- Ba3Bi2O (space group Cmcm), (011) surface: ML-r2SCAN+rVV10 surface energy 0.6 J/m²
- RbLaS2(10-14)/ErAuSn(110) interface: ML-r2SCAN+rVV10 (remark: this method failed a lab check) work of separation 0.9 J/m²
- PrHg(111) contact to AgInSe2(110): ML-r2SCAN+rVV10 with HSE06 band edges (remark: this method failed a lab check; 4f levels left out) electron barrier -0.3 eV
- LiAcCr2O8 (space group I-4m2, tetragonal): ML-r2SCAN mean electron effective mass 1.6 electron masses
- Nb5Ge3(211) contact to tetragonal PbTiO3(100): ML-r2SCAN+rVV10 with HSE06 band edges (remark: this method failed a lab check) electron barrier 0.3 eV
- monolayer Bi2Te3 on Ca2N: ML-r2SCAN+rVV10 unrelaxed work of separation 2.0 J/m²
- MgLaCuBe (space group F-43m): ML-r2SCAN formation energy 0.1 eV per atom
- BiSc(BO3)2 (space group R-3, rhombohedral), Bi-site Sn (Sn_Bi), in the growth environment that most promotes this defect: ML-r2SCAN with HSE06 band edges (remark: further charges may be stable) formation energy with Fermi level in mid gap 1.1 eV
- Li3Ta3SeO12 (space group P1, triclinic): ML-r2SCAN shear modulus 96 GPa
- interface of β-Al0.25In0.5Ga1.25O3 with β-In0.25Ga1.75O3 on a (001) β-Ga2O3 substrate: an ML model of a dielectric-dependent hybrid+SOC (remark: this method failed a lab check) hole barrier from the first layer into the second 0.2 eV
- In2Ti2O7 (11-1) surface (space group C2/m, monoclinic), from the bulk band edges: ML-r2SCAN ionization potential 7.8 eV
- interface of β-Al0.75In0.25GaO3 with β-Al0.5In0.25Ga1.25O3 on a (−201) β-Al1.5Ga0.5O3 substrate: an ML model of a dielectric-dependent hybrid+SOC (remark: this method failed a lab check) electron barrier from the first layer into the second -0.2 eV
- amorphous niobium phosphorus bismuth oxynitride (Nb0.56P0.25Bi0.19O1.084N0.818): ML-r2SCAN+rVV10 (remark: a learned potential made the glass) density 5.3 g/cm³
- As2Te (space group Cmcm, orthorhombic): ML-r2SCAN+D4 formation energy 0.1 eV per atom
- LiBr(100)/hexagonal CdS(11-20) interface: ML-r2SCAN+rVV10 (remark: this method failed a lab check) work of separation 0.3 J/m²
- amorphous Ga0.38Sn0.35In0.18Zn0.09O1.63: ML-r2SCAN (remark: a learned potential made the glass) static dielectric constant 14
- amorphous Si0.77N0.13O0.1 (density 2.383 g/cm³): ML-r2SCAN (remark: a learned potential made the glass) static dielectric constant 15
- amorphous silicon scandium magnesium oxynitride (Si0.43Sc0.3Mg0.27O1.312N0.179): ML-r2SCAN (remark: a learned potential made the glass) formation energy -2.9 eV/atom
- h-BN monolayer/NbS2 interface: ML-r2SCAN+rVV10 unrelaxed work of separation 0.3 J/m²
- V12PtAl3 (space group Pmmm), (112) surface: ML-RPBE adsorption energy of CO by RPBE -2.6 eV
- Ta(110)/Ta3N5(011) stack: ML-r2SCAN+rVV10 with HSE06 band edges electron barrier 0.2 eV
- Mg5ZnO6 (space group C2/m, monoclinic): ML-r2SCAN electronic permittivity 3.2
- bilayer CdAl2Te4 (space group 160): ML-r2SCAN+rVV10 (remark: this method failed a lab check) work of separation 0.25 J/m²
- Ti3InN(100) contact to HfPdSn(100): ML-r2SCAN+rVV10 with HSE06 band edges (remark: this method failed a lab check) electron barrier 0.2 eV